Estimated by a model fitted to DFT

formula	functional	remark	result
cubic BaSnO3(110)/tetragonal CuGaTe2(110)	ML-predicted r2SCAN+rVV10	-	work of separation (WoS) 1.2 J/m2
hexagonal LaZn5(11-21)/trigonal CdAs2O6(10-10)	ML-predicted r2SCAN+rVV10	this method failed a lab check: work of separation	work of separation (WoS) 3.2 J/m2
monoclinic TaSb2(001)/cubic PdSb2(110)	ML-predicted r2SCAN+rVV10	-	work of separation (WoS) 2.3 J/m2
Cu(111) on Si2N2O(010) (sinoite structure)	ML-predicted r2SCAN+rVV10	this method failed its lab check	interfacial cleavage energy 1.8 J/m2
Fm-3m ZrC(100) on I-42d MgSiAs2(110)	ML-predicted r2SCAN+rVV10	this method failed a lab check: work of separation	work of separation (WoS) 1.5 J/m2
Fm-3m Co2FeSi(111) on Pmc21 ScAlN2(110) [wurtzite (10-10)]	ML-predicted r2SCAN+rVV10	this method failed a lab check: work of separation	work of separation (WoS) 2.7 J/m2
cubic CuAu3(110)/cubic BAs(110)	ML-predicted r2SCAN+rVV10	this method failed a lab check: work of separation	work of separation (WoS) 1.7 J/m2
rhombohedral TlBiS2(10-11)/tetragonal BaSe3(100)	ML-predicted r2SCAN+rVV10	-	work of separation (WoS) 0.6 J/m2
cubic Mg2Si(111)/rhombohedral Bi2Te3(0001)	ML-predicted r2SCAN+rVV10	-	work of separation (WoS) 0.7 J/m2
hexagonal Ti2AlN(0001)/trigonal La2O3(01-11)	ML-predicted r2SCAN+rVV10	this method failed a lab check: work of separation	work of separation (WoS) 1.7 J/m2
Pnnm PtGe2(010) on Pm-3m PaIr3(111)	ML-predicted r2SCAN+rVV10	-	work of separation (WoS) 3 J/m2
hexagonal LaSeF(10-10)/monoclinic HfO2(10-1)	ML-predicted r2SCAN+rVV10	-	work of separation (WoS) 0.9 J/m2
hexagonal TaGe2(10-10)/orthorhombic SrIn2O4(001)	ML-predicted r2SCAN+rVV10	this method failed a lab check: work of separation	work of separation (WoS) 2 J/m2
hexagonal TaB2(10-11)/tetragonal NbAs(101)	ML-predicted r2SCAN+rVV10	-	work of separation (WoS) 2.3 J/m2
P4/nmm PbClF(001) on Fd-3m ZnCr2O4(100)	ML-predicted r2SCAN+rVV10	-	work of separation (WoS) 1.1 J/m2
tetragonal Hf3Ge(100)/cubic LaMg3(100)	ML-predicted r2SCAN+rVV10	-	work of separation (WoS) 2.5 J/m2
orthorhombic Cu2GeTe3(121)/tetragonal CuAu(001)	ML-predicted r2SCAN+rVV10	-	work of separation (WoS) 2.1 J/m2
trigonal Pr2O2S(0001)/cubic HgF2(111)	ML-predicted r2SCAN+rVV10	-	work of separation (WoS) 1.8 J/m2
Au(111) on top of caesium chloride-structured RuSi(110)	ML-predicted r2SCAN+rVV10	this method has passed no lab check, and failed one on pairs that react	interfacial cleavage energy 2.4 J/m2
Fm-3m Au(100) on P2/c ScTaO4(110)	ML-predicted r2SCAN+rVV10	this method failed a lab check: work of separation	work of separation (WoS) 0.7 J/m2
tetragonal MnPt(110)/cubic PtIn2(110)	ML-predicted r2SCAN+rVV10	-	work of separation (WoS) 2.6 J/m2
HfO2(210) (Pca21)/orthorhombic ScAlN2(100) [wurtzite (11-20)]	ML-predicted r2SCAN+rVV10	-	work of separation (WoS) 2.1 J/m2
cubic Al(100)/tetragonal CuGaS2(110)	ML-predicted r2SCAN+rVV10	this method failed a lab check: work of separation	work of separation (WoS) 0.9 J/m2
cubic Co(110)/cubic RuAl(110)	ML-predicted r2SCAN+rVV10	-	work of separation (WoS) 4.3 J/m2
monoclinic Nb6C5(11-1)/orthorhombic AlInN2(100) [wurtzite (11-20)]	ML-predicted r2SCAN+rVV10	this method failed a lab check: work of separation	work of separation (WoS) 2.5 J/m2
hexagonal Ti5Si3(0001)/cubic Cr3Si(111)	ML-predicted r2SCAN+rVV10	-	work of separation (WoS) 4.4 J/m2
hexagonal YSi2(11-20)/hexagonal PtSn(10-10)	ML-predicted r2SCAN+rVV10	-	work of separation (WoS) 1.2 J/m2
tetragonal BaSrTi2O6(110) [perovskite (100)]/tetragonal SrHCl(001)	ML-predicted r2SCAN+rVV10	-	work of separation (WoS) 0.8 J/m2
cubic ScPd3(110)/hexagonal Ni3N(0001)	ML-predicted r2SCAN+rVV10	-	work of separation (WoS) 3.5 J/m2
Fm-3m Pt(111) on F-43m ThNiSn(100)	ML-predicted r2SCAN+rVV10	this method failed a lab check: work of separation	work of separation (WoS) 3.6 J/m2
rhombohedral PtCoO2(0001)/hexagonal Co(0001)	ML-predicted r2SCAN+rVV10	-	work of separation (WoS) 5.6 J/m2
TiSi2(001) (Fddd)/hexagonal Tc(0001)	ML-predicted r2SCAN+rVV10	-	work of separation (WoS) 5.2 J/m2